monoclinic La13Gd3O24 (C2, #5) | ML-G0W0 with spin-orbit coupling | predicted energy gap 5.3 eV
orthorhombic Lu3InO6 (Cmc2_1, #36) | ML-GW (G₀W₀@r2SCAN) | predicted energy gap 4.2 eV
rhombohedral Li13Ca2HfF21 (R3m, #160) | ML-HSE06 | predicted energy gap 9.4 eV
monoclinic NaBInCl4 (P2_1/m, #11) | ML-HSE06 | predicted energy gap 3.6 eV
triclinic La6BaO4(PO4)4 (P-1, #2) | ML-HSE06 | predicted energy gap 6.5 eV
tetragonal Sr2MgSi2OS6 (P-42_1m, #113) | ML-HSE06 | predicted energy gap 4.3 eV
monoclinic Mg2ZrTi4Cr4 (Pc, #7) | ML-HSE06 | predicted energy gap 0.0 eV
monoclinic SrAs2O4 (C2/m, #12) | ML-HSE06 | predicted energy gap 4.8 eV
monoclinic Rb2Al3GaAgF15 (C2/m, #12) | ML-HSE06 | predicted energy gap 5.6 eV
monoclinic K2TlInCl6 (Pm, #6) | ML-HSE06 | predicted energy gap 4.1 eV
rhombohedral AgBe2CrF8 (R-3, #148) | ML-HSE06 | predicted energy gap 5.1 eV
tetragonal ordered CdS0.5Se0.5 (I-42d, #122) | ML-HSE06 | predicted energy gap 1.8 eV
monoclinic Na2CeS3 (C2/m, #12) | ML-HSE06 | predicted energy gap 2.4 eV
monoclinic Tl2ThPuSe4 (P2/m, #10) | ML-HSE06 | predicted energy gap 1.0 eV
Ba3ThS7 (Imm2) | ML-HSE06 | predicted energy gap 2.7 eV
cubic K2NaCrBr6 (Fm-3m, #225) | ML-HSE06 | predicted energy gap 2.9 eV
rhombohedral Tm3In5AsS8 (R-3m, #166) | ML-HSE06 (remark: 4f levels left out) | predicted energy gap 0.0 eV
monoclinic AgPd2N3 (P2_1/m, #11) | ML-DD-r2SCANH with spin-orbit coupling | predicted energy gap 0.8 eV
triclinic Sr2Ti2Cu5P2O14 (P-1, #2) | ML-HSE06 | predicted energy gap 1.2 eV
H3PO2 (C2) | ML-HSE06 | predicted energy gap 7.0 eV
tetragonal Cd8ZrSn7As16 (I-4, #82) | ML-HSEsol | predicted energy gap 0.5 eV
ZnGa4V2O10 (P1) | ML-HSE06 | predicted energy gap 2.9 eV
Na9GaSi6O18 (R3c) | ML-HSE06 | predicted energy gap 5.7 eV
tetragonal Sr2YCu3O6 (P4/mmm, #123) | ML-HSE06 | predicted energy gap 2.4 eV